ML-r2SCAN+rVV10 predicts that potassium tetrachloroaurate(III) [C2/c] has a 11 component of the elastic stiffness tensor in Voigt notation of 25 GPa.
ML-r2SCAN gives In<sub>5</sub>Bi<sub>6</sub>Sr<sub>3</sub> [Immm] a 11 component of the elastic stiffness tensor in Voigt notation of 54 GPa.
ML-r2SCAN predicts that Sn7Ir [Fm-3m] has a 11 component of the elastic stiffness tensor in Voigt notation of 103 GPa.
ML-r2SCAN gives IrCo<sub>3</sub> [P2/c] a 11 component of the elastic stiffness tensor in Voigt notation of 393 GPa.
ML-r2SCAN+rVV10 gives BiBaSb [P2<sub>1</sub>/m] a 11 component of the elastic stiffness tensor in Voigt notation of 58 GPa.
ML-r2SCAN predicts that CuYCaTe<sub>2</sub>S [Cmm2] has a 11 component of the elastic stiffness tensor in Voigt notation of 102 GPa.
ML-r2SCAN gives AlAu<sub>3</sub>Ir<sub>4</sub>La<sub>2</sub> [P-4m2] a 11 component of the elastic stiffness tensor in Voigt notation of 201 GPa.
ML-r2SCAN+U gives Fe<sub>4</sub>NiLa<sub>2</sub>Sr<sub>3</sub>O<sub>15</sub> [R-3m] a 11 component of the elastic stiffness tensor in Voigt notation of 303 GPa.
ML-r2SCAN predicts that Mg2CuCoGe2 [Ibam] has a 11 component of the elastic stiffness tensor in Voigt notation of 149 GPa.
ML-r2SCAN+U+rVV10 gives Mo<sub>2</sub>InO<sub>2</sub>Cl<sub>7</sub> [P-1] a 11 component of the elastic stiffness tensor in Voigt notation of 33 GPa.
ML-r2SCAN+rVV10 gives InK<sub>2</sub>SbS<sub>4</sub> [Pmn2<sub>1</sub>] a 11 component of the elastic stiffness tensor in Voigt notation of 52 GPa.
ML-r2SCAN gives PtHfMg [P4/nmm] a 11 component of the elastic stiffness tensor in Voigt notation of 169 GPa.
ML-r2SCAN gives Ti<sub>16</sub>CrSi<sub>7</sub>Ir<sub>14</sub>Pt<sub>2</sub> [Immm] a 11 component of the elastic stiffness tensor in Voigt notation of 365 GPa.
ML-r2SCAN gives BaNi2Sn [R-3m] a 11 component of the elastic stiffness tensor in Voigt notation of 148 GPa.
ML-r2SCAN gives Rh<sub>3</sub>Ru<sub>3</sub>Al<sub>3</sub>Y<sub>2</sub>Nd<sub>4</sub> [P4/mmm] a 11 component of the elastic stiffness tensor in Voigt notation of 154 GPa.
ML-r2SCAN predicts that SnAg<sub>20</sub>S<sub>3</sub> [P4/mmm] has a 11 component of the elastic stiffness tensor in Voigt notation of 124 GPa.
ML-r2SCAN predicts that Sc2CuSi9 [P4/mmm] has a 11 component of the elastic stiffness tensor in Voigt notation of 175 GPa.
ML-r2SCAN predicts that AgRh3In2 [P-3m1] has a 11 component of the elastic stiffness tensor in Voigt notation of 275 GPa.
ML-r2SCAN+rVV10 gives SrCaY2S4 [P2/m] a 11 component of the elastic stiffness tensor in Voigt notation of 136 GPa.
ML-r2SCAN gives MgGa<sub>2</sub>Si<sub>3</sub>Pd<sub>2</sub>Ru<sub>4</sub> [P6<sub>3</sub>/mmc] a 11 component of the elastic stiffness tensor in Voigt notation of 333 GPa.
ML-r2SCAN+U predicts that V<sub>5</sub>O<sub>10</sub>Bi<sub>2</sub> [P2<sub>1</sub>2<sub>1</sub>2] has a 11 component of the elastic stiffness tensor in Voigt notation of 205 GPa.
ML-r2SCAN gives Rh<sub>35</sub>Ir<sub>3</sub>Co<sub>21</sub>Mg<sub>5</sub> [Cmmm] a 11 component of the elastic stiffness tensor in Voigt notation of 337 GPa.
ML-r2SCAN gives cubic pyrochlore Pt<sub>2</sub>Gd<sub>2</sub>O<sub>7</sub> a 11 component of the elastic stiffness tensor in Voigt notation of 327 GPa.
ML-r2SCAN predicts that Zn<sub>2</sub>Al<sub>3</sub>Ca<sub>2</sub> [C2/m] has a 11 component of the elastic stiffness tensor in Voigt notation of 97 GPa.
ML-r2SCAN predicts that PtCa<sub>2</sub>O<sub>4</sub> [Pbam] has a 11 component of the elastic stiffness tensor in Voigt notation of 188 GPa.
ML-r2SCAN predicts that GdF3 [Fm-3m] has a 11 component of the elastic stiffness tensor in Voigt notation of 230 GPa.
ML-r2SCAN predicts that ZnAg<sub>2</sub>GeSe<sub>2</sub>S<sub>2</sub> [Fmm2] has a 11 component of the elastic stiffness tensor in Voigt notation of 95 GPa.
ML-r2SCAN predicts that AgPt<sub>2</sub>PdBa<sub>6</sub> [R3] has a 11 component of the elastic stiffness tensor in Voigt notation of 37 GPa.
ML-r2SCAN+rVV10 gives SnFr<sub>2</sub>Te<sub>5</sub> [C2/c] a 11 component of the elastic stiffness tensor in Voigt notation of 25 GPa.
ML-r2SCAN predicts that Ti<sub>4</sub>O<sub>3</sub>Fe [R-3m] has a 11 component of the elastic stiffness tensor in Voigt notation of 359 GPa.
ML-r2SCAN+rVV10 gives Ba6Hf2PtSe12 [P1] a 11 component of the elastic stiffness tensor in Voigt notation of 75 GPa.
ML-r2SCAN predicts that Co<sub>3</sub>Dy<sub>2</sub>Ge<sub>5</sub> [C2/c] has a 11 component of the elastic stiffness tensor in Voigt notation of 217 GPa.